{"compound": "Ba₄Ga₃Si", "space_group": "Pmm2, No. 25", "method": "ML-HSE06", "predicted bandgap [eV]": 0.00}
{"compound": "CaSi(BO₃)₂", "space_group": "R3̄, No. 148", "method": "ML-HSE06", "predicted bandgap [eV]": 7.86}